{"compound": "film of Mg2Y on diamond (110)", "method": "ML-r2SCAN with HSE06 band edges", "remark": "this method failed a lab check", "electron barrier [eV]": 4.25}
{"compound": "Gd6Pa3TlMoO20", "space_group": "#14", "method": "ML-DFT (r2SCAN)", "predicted band gap [eV]": 1.32}
{"compound": "Cs5LiMg11SnAs10", "space_group": "#164", "method": "ML-r2SCAN+rVV10", "bulk modulus [GPa]": 35.2}
{"compound": "amorphous As3SeS6", "method": "ML-r2SCAN+rVV10", "remark": "a learned potential made the glass", "formation energy [eV/atom]": -0.01}
{"compound": "cobaltous sulfide", "space_group": "#164", "method": "ML-r2SCAN+rVV10", "predicted band gap [eV]": 0.00}
{"compound": "zirconium tin carbide", "space_group": "#194", "system": "neutral C-site vacancy (V_C), carbon-rich environment", "method": "ML-DFT (r2SCAN)", "formation energy [eV]": 3.45}
{"compound": "C30H28CoN8O6S2", "space_group": "#2", "method": "ML-r2SCAN+rVV10", "hole mass [m_e]": 19.8}
{"compound": "V3Ir2Zn4", "space_group": "#12", "method": "ML-DFT (r2SCAN)", "bulk modulus [GPa]": 166}